ML estimates for possibly hypothetical materials (not calculations)

Compound	Symmetry	System	Method	Remark	Result
Sc3TiPo2	I4/mcm	-	ML-r2SCAN+D4	-	heat of formation -0.59 eV per atom
Rb9B4As7	P-1	-	ML-r2SCAN+rVV10	-	compression modulus 18.0 GPa
hafnium vanadate	Pa-3	-	ML-DFT-r2SCAN	-	static dielectric constant 14.7
Ga10Sb2AsP7	Pm	-	ML-DFT-HSE06	-	estimated band gap 1.15 eV
IrZnSi(111) surface	F-43m	-	ML-DFT-r2SCAN	-	surface energy 1.02 J/m²
lanthanum gallium garnet	Ia-3d	C_i center	an ML model of the study of a defect (r2SCAN, against HSE06's band edges)	further charges may be stable	ΔEf of the defect at midgap under optimal growth conditions for its formation 3.29 eV
Ac2MoO5(110) surface	Pna2_1	-	ML-DFT-r2SCAN	-	surface energy 0.90 J/m²
ScRh3/InAlP2(001) interface	-	-	ML-r2SCAN with HSE06 band edges	this method failed a lab check	barrier height ΦBn 0.94 eV
Cs8NaLi3Ge12As4	R3	V_Li center	ML-DFT-HSE06	further charges may be stable	(0/−) charge transition level above the VBM 0.28 eV
Cs3BiSe3	P2_1/m	V_Se (q = 0) center, Se-rich	ML-DFT-r2SCAN	-	E_f 1.99 eV
Si0.5625Ge0.4375/Si0.3125Ge0.6875 heterostructure, coherently strained to (001)-oriented Si0.21875Ge0.78125	-	-	ML-HSE06+SOC	this method failed a lab check	VBO (Si0.5625Ge0.4375 − Si0.3125Ge0.6875) -0.14 eV
La3GaO6	P-1	-	ML-DFT-r2SCAN	-	high-frequency dielectric constant 3.89
LaZrIn6(101) surface	P4/mmm	-	ML-DFT-r2SCAN	-	surface energy 0.84 J/m²
monolayer WSSe (S side down) on a Rh(100) electrode	-	-	ML-r2SCAN+rVV10	-	work of adhesion W_adh for rigid separation 1.63 J/m²
Li4Lu4NiTe4O17(11-2) surface	Pc	-	ML-RPBE	-	RPBE-calculated adsorption energy E_ads for OH 0.59 eV
BiAlS	C2/m	-	ML-r2SCAN+rVV10	-	compression modulus 22.0 GPa
orthorhombic La3TaO7(110) on top of tetragonal AgIn5Se8(001)	-	-	ML-r2SCAN+rVV10	this method failed a lab check	W_sep 0.71 J/m²
LiInW8S16	C2/c	-	ML-DFT-HSE06	-	estimated band gap 1.61 eV
LaScO3/CaSnO3 heterostructure, coherently strained to (001)-oriented YInO3	-	-	an ML model of a dielectric-dependent hybrid+SOC	this method failed a lab check	VBO (LaScO3 − CaSnO3) 0.72 eV
Pd8Ag	I4/mmm	(301) surface	ML-DFT-r2SCAN	-	work function φ 5.13 eV
Al	Fm-3m	dilute Cu solute	ML-DFT-r2SCAN	-	E_sol relative to the pure solute element -0.09 eV
PbReO4(010) surface	P2_1/c	-	ML-r2SCAN+rVV10	-	ionization potential (IP) 4.99 eV
chalcopyrite silver gallium ditelluride	-	Ga_Te center	ML-DFT-HSE06	further charges may be stable	(+/0) charge transition level above the VBM 0.38 eV
TiVZn3N5	P2_1	-	ML-r2SCAN+rVV10	-	compression modulus 175 GPa